Estimates for ideal, clean interfaces

ML-estimated r²SCAN+rVV10 run on tetragonal YSi2(103)/Y4C5(110) finished: work per unit area to separate the interface into two free surfaces = 1.66 J/m^2
ML-estimated r²SCAN+rVV10 run on ScNi2(110)/ZnWO4(010) (remark: this method failed a lab check: work of separation) finished: work per unit area to separate the interface into two free surfaces = 2.08 J/m^2